Estimated by a model fitted to DFT

WS2(0001) (P6_3/mmc) covered by ZrAl3(001) (I4/mmm) was studied in ML-r2SCAN+rVV10 (remark: this method failed a lab check: work of separation), where its work of separation equals 0.59 J/m². Li(100) (Im-3m) covered by Ta2Ni(110) (I4/mcm) was studied in ML-r2SCAN+rVV10, where its work of separation equals 2.45 J/m². the MoC(10−10) (tungsten carbide structure)–K(110) interface was studied in ML-r2SCAN+rVV10 (remark: this method has passed no lab check, and failed one on pairs that react), where its work of separation equals 1.26 J/m². Within ML-r2SCAN+rVV10, Pm-3m YPt3(110) on I41/amd Sn(110) is found to have a work of separation of 3.37 J/m². Within ML-r2SCAN+rVV10, KPrO2(0001) (R-3m) covered by Ti5Si3(0001) (P6_3/mcm) (remark: this method failed a lab check: work of separation) is found to have a work of separation of 0.86 J/m². V2B3(010) (Cmcm) covered by Hf2S(10-10) (P6_3/mmc) was studied in ML-r2SCAN+rVV10, where its work of separation equals 3.31 J/m². BiInO3(010) (Pna2_1) covered by NaBr(100) (Fm-3m) was studied in ML-r2SCAN+rVV10, where its work of separation equals 0.46 J/m². Within ML-r2SCAN+rVV10, NiSi(001) (Pnma) covered by V3Sb(100) (Pm-3n) is found to have a work of separation of 3.52 J/m². Within ML-r2SCAN+rVV10, Fm-3m Ir(110) on Fm-3m NbN(100) is found to have a work of separation of 3.86 J/m². Within ML-r2SCAN+rVV10, P-31m BaSb2O6(11-20) on Pm-3m CsBr(100) is found to have a work of separation of 0.59 J/m². Within ML-r2SCAN+rVV10, Ni2B(101) (I4/mcm) covered by Ta2AlC(0001) (P6_3/mmc) is found to have a work of separation of 5.37 J/m². Sr2Sn(001) (Pnma) covered by Ir(100) (Fm-3m) was studied in ML-r2SCAN+rVV10 (remark: this method failed a lab check: work of separation), where its work of separation equals 3.23 J/m². I4/mcm TlSe(211) on Ibam SiSe2(110) was studied in ML-r2SCAN+rVV10, where its work of separation equals 0.25 J/m². P63/mmc Zr(10-11) on Pnma CaZrO3(001) was studied in ML-r2SCAN+rVV10 (remark: this method failed a lab check: work of separation), where its work of separation equals 2.16 J/m². Ag3AsS4(110) (Pmn2_1) covered by ZnO(10-10) (P6_3mc) was studied in ML-r2SCAN+rVV10, where its work of separation equals 0.68 J/m². PtIn2(111) (Fm-3m) covered by IrO2(100) (P4_2/mnm) was studied in ML-r2SCAN+rVV10, where its work of separation equals 1.69 J/m². Within ML-r2SCAN+rVV10, InSb(100) (F-43m) covered by TiW(110) (Fd-3m) [bcc (110)] (remark: this method failed a lab check: work of separation) is found to have a work of separation of 2.32 J/m². Pt(110) (Fm-3m) covered by PdAs2(110) (Pa-3) was studied in ML-r2SCAN+rVV10, where its work of separation equals 3.2 J/m². Within ML-r2SCAN+rVV10, Pm-3m ZrRu(100) on I41/amd TbVO4(110) (remark: this method failed a lab check: work of separation) is found to have a work of separation of 2.46 J/m². Within ML-r2SCAN+rVV10, Fm-3m ThN(110) on P-31m Ta2N(10-10) is found to have a work of separation of 3.59 J/m². Within ML-r2SCAN+rVV10, NdCd(100) (Pm-3m) covered by TaGe2(10-10) (P6_222) is found to have a work of separation of 2.96 J/m². Within ML-r2SCAN+rVV10, Sr2Nb2O7(010) (Cmc2_1) covered by Rh(110) (Fm-3m) (remark: this method failed a lab check: work of separation) is found to have a work of separation of 1 J/m². Ca2ZnN2(001) (I4/mmm) covered by TiN(100) (Fm-3m) was studied in ML-r2SCAN+rVV10 (remark: this method failed a lab check: work of separation), where its work of separation equals 0.79 J/m². Within ML-r2SCAN+rVV10, Cu3Ge(100) (Pmmn) covered by Ni3N(0001) (P6_322) is found to have a work of separation of 4 J/m².